ML estimates for real and hypothetical materials:

Calculations on ZrMoHfC (Cmcm) with ML-PBEsol yield an estimated bandgap energy of 0.00 eV.
With ML-r2SCAN+rVV10, we obtain for Fd-3m La2Hf2O7(110) on P63/mmc MoTe2(0001), fit 2 (remark: this method failed a lab check) a work of separation of 0.30 J/m^2.
Calculations on amorphous Ga$_{0.22}$Si$_{0.28}$Te$_{0.17}$Se$_{0.33}$ with ML-r2SCAN+D3 (remark: a learned potential made the glass) yield a ΔE$_f$ of -0.28 eV atom⁻¹.
Calculations on the (10$\bar{1}$2) facet of Pd$_3$Sb$_2$Bi (P$\bar{3}$m1) with ML-RPBE yield an E$_{ads}$ of CO (RPBE) of -0.42 eV.
Calculations on amorphous silicon lanthanum oxynitride (La/(Si+La) = 0.47, N/(N+O) = 0.12) with ML-HSE06 (remark: a learned potential made the glass) yield an estimated electronic gap counting tail states of 4.83 eV.
With ML-r2SCAN with HSE06 band edges, we obtain for a Mg-for-In substitution (Mg$_{In}$) in InCaF$_5$ (C2/c) (in the growth limit that most favours this defect) (remark: further charges may be stable) a formation energy ΔE$_f$ with the Fermi level at the center of the bandgap of 0.01 eV.
Calculations on cubic C(100) grown on DyNiSb(110) with ML-r2SCAN+rVV10 (remark: this method failed a lab check) yield a work of separation of 3.08 J/m^2.
With ML-r2SCAN, we obtain for Fe$_2$Sr$_2$O$_5$ (Ima2) (for T = 300 K) an isotopically pure lattice thermal conductivity of 2.56 W m⁻¹ K⁻¹.
With ML-r2SCAN+rVV10, we obtain for the (130) facet of Pb$_3$TlSb$_4$ (Cmmm) a surface energy of 0.45 J/m^2.
Calculations on P-3m1 HfS2(0001) on Fm-3m PbSe(111) with ML-r2SCAN+rVV10 (remark: this method failed a lab check) yield a work of separation of 0.24 J/m^2.
Calculations on a Ca(110)/Te$_4$O$_9$(0001) stack with ML-r2SCAN+rVV10 with HSE06 band edges (remark: this method failed a lab check) yield a Schottky barrier height for electrons of 0.16 eV.
With ML-r2SCAN, we obtain for the (011) surface of Ag2ZnAl2S5 (C2221) an E$_{vac}$ − E$_{VBM}$ of 6.13 eV.